Compound  Symmetry  System  Method  Result
Cu2 Pd3 Rh1  Pmma  -  ML-r2SCAN  plasma frequency 4.27 eV
Mn2ZnGa4Rh6  P-3  -  ML-r2SCAN  G-modulus 82 GPa
C8 Hf3 Mo1 Sc12  Pm  -  ML-r2SCAN  plasma frequency 1.65 eV
Ag1 Al4 Ga4 Pt1 Y2  R-3  -  ML-r2SCAN  plasma frequency 3.94 eV
Co6 Ir1 Mn1 Rh1 Y6  P4/mmm  -  ML-r2SCAN  plasma frequency 3.01 eV
La1 Li8 Zn4  I4/mmm  (110) face  ML-r2SCAN  E_vac − EF 2.91 eV
Ge1 Rb4 S6 Si1  Cm  -  ML-r2SCAN+rVV10  estimated energy gap 2.86 eV
strontium pyroniobate  P2₁  -  ML-r2SCAN  hole effective mass 5.3 m₀